crystal; space group; theory; result
Ba2SrPu2PbO9; P-3m1; ML-r2SCAN; valence band DOS mass 3.04 m_0
Sn2NiSi2; C2/m; ML-r2SCAN; daylight transmittance of a 10 nm film 16.5 %